ML estimates for materials that may not exist (not simulated directly)

When Rh(111) in contact with Ca-terminated CaZrO3(010) (orthorhombic perovskite type) is calculated with ML-r²SCAN+rVV10 with HSE06 band edges, the electron injection barrier is 2.4 eV.

We ran ML-r²SCAN+rVV10 on the monoclinic Cs7SbP7Br24 (1 1 -1) surface (P2_1/c) and found that its surface formation energy is 0.2 J m-2.